These calculated values have been blurred a little, so none is exact

Formula, Case, Method, Result
wurtzite GaN, Mn-on-Ga substitution and P occupying one N site on neighbouring sites, approximate HSE06, binding energy when E_F lies at the conduction band's bottom -0.04 eV
cubic GaAs, C on As's site next to Te on As's site, approximate HSE06, neutral binding energy 1.92 eV